Machine-learning estimates, not calculations

compound	symmetry	case	theory	result
cubic GaP	-	Ga_P-Zr_Ga complex	ML-estimated HSE06	complex binding energy for total charge +2 0.09 eV
monoclinic HfO2	-	nearest-neighbor pair of a F atom at an interstitial site and substitutional I on the O sublattice	surrogate HSE06	neutral complex dissociation energy 4.86 eV
4H-SiC	-	substitutional Cl on the C site as a nearest neighbour of substitutional F on the Si site	surrogate HSE06	energy gain upon Cl_C(0) + F_Si(-1) → Cl_C–F_Si(-1) 5.28 eV
bixbyite In2O3	Ia-3	complex of a K interstitial and an O interstitial	ML-HSE06	binding energy evaluated at mid-gap 0.29 eV
monoclinic ZrO2	-	Mn on Zr's site next to a vacancy of O	surrogate HSE06	binding energy (positive if they attract) (Mn_Zr(+1) + v_O(+2) → Mn_Zr–v_O(+3)) 0.06 eV
InGaZnO4	P2/m	Y substituting for In directly beside a single K atom replacing Ga, an ordered alloy	ML-predicted HSE06	binding energy of the 0 complex 0.19 eV
zinc-blende SiGe	-	Ni_Ge-Sc_Si complex, an ordered alloy	ML-HSE06	binding energy with pair and constituents neutral 0.91 eV
zinc-blende GaAs	F-43m	substitutional Mo on the Ga site and one In atom in place of a host Ga atom on neighbouring sites	estimated HSE06	complex binding energy with E_F at mid-gap 0.05 eV
wurtzite GaN	-	F_i-N_i pair	ML-HSE06	complex binding energy for total charge -2 0.16 eV
HfZrO4	Pc	Mg in place of one Hf atom paired with a H_i interstitial, an ordered alloy	surrogate HSE06	binding energy (positive if they attract) (Mg_Hf(-2) + H_i(-1) → Mg_Hf–H_i(-3)) -0.03 eV
2H-WSe2	P63/mmc	complex of Br substituting for Se and an In atom occupying a W site	ML-HSE06	binding energy of the pair in charge state -1 1.08 eV
β-Si3N4	-	extra, interstitial K atom beside Ge on the Si site	ML-HSE06	association energy for Ge_Si(-2) + K_i(+1) → Ge_Si–K_i(-1) 2.03 eV
bulk 2H-WS2	-	Mg on W's site next to Te on S's site	surrogate HSE06	energy lowering upon pairing, Mg_W(-3) + Te_S(0) → Mg_W–Te_S(-3) 0.18 eV
α-quartz SiO2	P3221	Be at a Si site next to C replacing a Si atom	ML-estimated HSE06	binding energy (positive if they attract) (Be_Si(-2) + C_Si(0) → Be_Si–C_Si(-2)) 0.34 eV
cubic Y2O3	Ia-3	C on Y's site next to interstitial Cu	ML-estimated HSE06	binding energy, neutral complex from neutral partners 3.47 eV
wurtzite AlN	P63mc	As substituting for N next to Hf on the Al site	ML-predicted HSE06	E_B (neutral) 0.42 eV
HfSiO4	I41/amd	substitutional Cl on the O site in the first coordination shell of Y occupying one Si site	surrogate HSE06	fixed-charge binding energy for Cl_O(+1) + Y_Si(0) → Cl_O–Y_Si(+1) 1.02 eV
2H-MoS2	-	Mg on Mo's site next to Se on S's site	surrogate HSE06	pair binding energy for a Fermi level at the conduction band's bottom 0.01 eV
alpha-SnO	P4/nmm	substitutional N on the O sublattice beside Mg replacing a Sn atom	surrogate HSE06	neutral binding energy 0.11 eV
zinc-blende BAs	-	nearest-neighbor pair of interstitial O and an extra, interstitial N atom	estimated HSE06	Fermi-level-dependent binding energy at the valence band's top 1.31 eV
zincite (ZnO)	-	tantalum in place of one zinc atom next to a vacant zinc site	surrogate HSE06	pair binding energy (Ta_Zn(+3) + v_Zn(-2) → Ta_Zn–v_Zn(+1)) 3.2 eV
CaF2	Fm-3m	Br on the F sublattice in the first coordination shell of a single H interstitial	ML-HSE06	energy gain upon Br_F(0) + H_i(+1) → Br_F–H_i(+1) 0.96 eV
zinc-blende InP	-	complex of the Na_i defect and a single Ga atom replacing In at nearest-neighbour separation	ML-predicted HSE06	reaction energy gain for Ga_In(0) + Na_i(+1) → Ga_In–Na_i(+1) 0.02 eV
rutile TiO2	-	lanthanum in place of one titanium atom next to a P_Ti substitution	ML-predicted HSE06	binding energy (positive if they attract) (La_Ti(-1) + P_Ti(0) → La_Ti–P_Ti(-1)) 0.28 eV